Surrogate-model predictions (not simulated directly):

monoclinic TaSe4(010) surface in C2/c, from the bulk band edges; ML-HSE; conduction band minimum below the vacuum level: 4.0 eV
Ba3HfTa4O15 in Pc, (110) surface, from the bulk band edges; ML-HSE; conduction band minimum below the vacuum level: 2.7 eV
CaLa2ZrSe6 in Pnnm, (101) surface, from the bulk band edges; ML-r²SCAN+rVV10; conduction band minimum below the vacuum level: 4.3 eV
Ba3CaPtO6 in R-3c, (10-11) surface, from the bulk band edges; ML-HSE; conduction band minimum below the vacuum level: 0.5 eV
triclinic Ga10O11(100) surface in P-1, from the bulk band edges; ML-r²SCAN+U; conduction band minimum below the vacuum level: 3.7 eV
rhombohedral Sr4MgO6(01-12) surface in R-3c, from the bulk band edges; ML-r²SCAN+U; conduction band minimum below the vacuum level: 0.6 eV
monoclinic Ba2Bi7Br(100) surface in P21/m, from the bulk band edges; ML-r²SCAN+rVV10; conduction band minimum below the vacuum level: 3.6 eV
ZnGeSb2 in I-42d, (101) surface, from the bulk band edges; ML-HSE; conduction band minimum below the vacuum level: 3.9 eV
monoclinic Ba2YAg5S6(31-1) surface in C2/m, from the bulk band edges; ML-r²SCAN; conduction band minimum below the vacuum level: 3.1 eV
orthorhombic PO3(100) surface in Pnma, from the bulk band edges; ML-r²SCAN+rVV10; conduction band minimum below the vacuum level: 6.0 eV
orthorhombic Sr2Ge(100) surface in Pnma, from the bulk band edges; ML-HSE; conduction band minimum below the vacuum level: 1.5 eV
KYMg4Se6 in P-3m1, (10-10) surface, from the bulk band edges; ML-HSE; conduction band minimum below the vacuum level: 2.7 eV
Li2SrGeS4 in I-42m, (110) surface, from the bulk band edges; ML-HSE; conduction band minimum below the vacuum level: 2.5 eV
triclinic C10H8CoN8O2(001) surface in P-1, from the bulk band edges; ML-HSE; conduction band minimum below the vacuum level: 3.4 eV
orthorhombic Ga2C3(001) surface in Pnnm, from the bulk band edges; ML-r²SCAN; conduction band minimum below the vacuum level: 3.5 eV
monoclinic YCu2O4(11-1) surface in C2/c, from the bulk band edges; ML-r²SCAN; conduction band minimum below the vacuum level: 4.9 eV
Zn(N3)2 in C2, (001) surface, from the bulk band edges; ML-HSE; conduction band minimum below the vacuum level: 2.9 eV
triclinic K2PdSe8O26(-111) surface in P-1, from the bulk band edges; ML-HSE; conduction band minimum below the vacuum level: 5.6 eV
monoclinic Ba3Mg6Si4SeO20(110) surface in C2/m, from the bulk band edges; ML-r²SCAN; conduction band minimum below the vacuum level: 2.4 eV
BaAlNbO5 in C2/c, (100) surface, from the bulk band edges; ML-HSE; conduction band minimum below the vacuum level: 2.3 eV
Ag2ZnSiS4 in I-42m, (001) surface, from the bulk band edges; ML-r²SCAN; conduction band minimum below the vacuum level: 3.4 eV
triclinic K2Zn3(SeO3)4(01-1) surface in P-1, from the bulk band edges; ML-r²SCAN; conduction band minimum below the vacuum level: 1.8 eV
tetragonal LiBeSb(101) surface in P4/nmm, from the bulk band edges; ML-r²SCAN; conduction band minimum below the vacuum level: 2.9 eV
triclinic K6Li2Rh3F17(11-1) surface in P1, from the bulk band edges; ML-HSE; conduction band minimum below the vacuum level: 2.6 eV